Estimates from a network trained on simulations for materials that may not exist (not simulated directly)

At the ML-DFT-HSE06 level, O on P's site in Ag2P3 in C2/m (remark: further charges may be stable) shows a (0/-) level relative to the valence band maximum of 0.76 eV. According to ML-r2SCAN with HSE06 band edges, selenium on the titanium site (Se_Ti) in Hf2Ti2InSe8 in P31m, no. 157 (remark: further charges may be stable) has a (0/-) level relative to the valence band maximum of 0.62 eV. According to ML-DFT-HSE06, a substitutional nitrogen impurity at the sulfur site (N_S) in ScInS3 in Cmc21, no. 36 (remark: further charges may be stable) has a (0/-) level relative to the valence band maximum of 0.31 eV. At the ML-r2SCAN+rVV10 with HSE06 band edges level, a scandium vacancy defect (v_Sc) in Sc2SnSe4 in Fd-3m, no. 227 (remark: further charges may be stable) shows a (0/-) level relative to the valence band maximum of 0.02 eV.